Values estimated by a neural network for real and hypothetical materials (not simulated directly).

| Compound | Symmetry | System | Functional | Remark | Result |
|---|---|---|---|---|---|
| CaCu2SnTeSe3(110) | Cm, #8 | - | ML-r2SCAN meta-GGA | - | surface formation energy 0.36 J/m² |
| Sr-Zn compound Sr2Zn3 | Cmcm, #63 | (132) slab | ML-RPBE | - | RPBE ΔE_ads(*H) -0.29 eV |
| In-Au-Ag compound In4AuAg3 | P4/mmm, #123 | one silver and one gold atom with their lattice sites swapped, charge: 0 | ML-r2SCAN meta-GGA | - | close anti-site pair energy -0.01 eV |
| Cu-Al compound Cu2Al | I4/mmm, #139 | - | ML-r2SCAN meta-GGA | - | estimated band-gap energy 0.00 eV |
| magnesium mercury sulfide (Mg2HgS3) | Fdd2, #43 | Al_Mg defect | ML-DD-RSH-CAM | further charges may be stable | trap level Et − Ev (0/+1) 3.43 eV |
| Dy-Ir-Ag compound Dy2IrAg | Fm-3m, #225 | (331) slab | ML-RPBE | - | E_ads of OH (RPBE) -1.69 eV |
| a-Al-Hf-La-Si-O-N (cation ratio Al:Hf:La:Si = 65:15:13:7, N/(N+O) = 0.07) | - | - | ML-r2SCAN meta-GGA | a learned potential made the glass | static k value 12.2 |
| a-Si0.29Al0.27Ca0.26Ge0.18Ox | - | - | ML-r2SCAN+rVV10 | a learned potential made the glass | E 78 GPa |
| P-3m1 TiS2(0001) covered by R-3m Al4C3(0001) | - | - | ML-r2SCAN+rVV10 | this method failed a lab check | work of separation (WoS) 0.74 J/m² |
| Mg2TeO5 | C2, #5 | - | ML-r2SCAN meta-GGA | - | ε∞ 3.22 |
| sodium titanium phosphide (Na2TiP2) | Imm2, #44 | - | ML-r2SCAN meta-GGA | - | ε∞ 8.7 |
| ordered Mg0.25Zn0.75O | I-42m, #121 | - | ML-r2SCAN meta-GGA | - | modulus of rigidity (G) 43.7 GPa |